compound	space group	system	method	remark	result
(110) Nb₂Co₂Pd surface	P4/mbm, No. 127	-	ML-r2SCAN	-	electron work function 4.35 eV
LaMg₂Ga₁₂NiSn₂	P4/nmm, No. 129	neutral v_Ni center, Ni-rich	ML-r2SCAN	-	energy of formation 1.57 eV
(101) Gd₄Te₇ surface	P-42m, No. 111	-	ML-r2SCAN	-	γ_surf 0.48 J/m²
a-Zr-Ti-La-O (cation ratio Zr:Ti:La = 45:28:27)	-	-	ML-r2SCAN+rVV10	a learned potential made the glass	formation energy E_f -3.64 eV/atom